ML estimates (not calculations)

Task: estimate the ML-r2SCAN+rVV10 result for trigonal Cs3LaBi2O6 in #164.
Answer: hole mass 2.28 m_e